All values below are estimates from a machine-learned model of what the named method would give, not calculations or measurements. Some random noise has been added.

When Te at a site normally held by Si at the buried interface of Ga-covered SiGe(100) (remark: an idealized interface) is treated with surrogate r²SCAN, the segregation energy (minimum dopant energy over interface sites minus its energy within the semiconductor) is about -2.0 eV.
Checked the surrogate r²SCAN dopant segregation energy for the P-on-Ge substitution at the buried interface of a-Lu<sub>2</sub>O<sub>3</sub>-covered Ge(100) (remark: an idealized interface; a learned potential made the glass) and got -0.5 eV.
For a system consisting of HfGe<sub>2</sub> on Si(100) with Mg at a site normally held by Si at the interface (remark: an idealized interface), the surrogate r²SCAN dopant segregation energy (best interface site relative to the semiconductor interior, negative if the interface is preferred) is -2.38 eV.
Surrogate r²SCAN puts the dopant segregation energy (positive if the dopant prefers the semiconductor interior to every interface site) for an interstitial Pd atom in the interfacial region of WSi<sub>2</sub> (MoSi2 type)/Si(100) (remark: an idealized interface) at about -2.5 eV.
The segregation energy per atom (most stable interface position minus a position inside the semiconductor) for one Fe atom in an interstitial position at an interface site in the TaNi<sub>2</sub>Ga/Si(110) stack (remark: an idealized interface), according to surrogate r²SCAN, is -2.0 eV.
The surrogate r²SCAN data give the interfacial segregation energy (energy at the preferred interface site, taking the semiconductor interior as zero) for one Ru atom in an interstitial position in the interfacial region of Ir<sub>2</sub>Si (Co2Si type)/Ge(110) (remark: an idealized interface) as about -3.3 eV.
With surrogate r²SCAN, the segregation energy per atom (most stable interface position minus a position inside the semiconductor) for substitutional In at an interface site in the Hf<sub>3</sub>Si<sub>2</sub> (U3Si2 type)/Ge(111) stack (remark: an idealized interface) is about -1.0 eV.
Estimated energy of segregation (dopant at the optimal interface site minus dopant in the semiconductor) for substitutional Be on the Ge site located at the Ge(100)/PdCu (relaxed from COD 9008813) boundary (remark: an idealized interface) (surrogate r²SCAN): about -0.62 eV.
The surrogate r²SCAN functional places the bulk-to-interface segregation energy for the Ag interstitial at the interface that Si(100) forms with a-SiO<sub>1.22</sub>N<sub>0.52</sub> (remark: an idealized interface; a learned potential made the glass) at about -1.4 eV.
Applied to Zn on a host lattice site at the interface of Tl on SiGe(100) (remark: an idealized interface), surrogate r²SCAN gives the dopant segregation energy (best interface site relative to the semiconductor interior, negative if the interface is preferred) as -0.6 eV.
Note that the surrogate r²SCAN segregation energy (energy change on moving the dopant from inside the semiconductor to its most stable interface site) for one Mg atom in place of a host Ge atom sitting between the Ti<sub>2</sub>Cu<sub>3</sub> film and the Ge(100) surface (remark: an idealized interface) is about -1.84 eV.
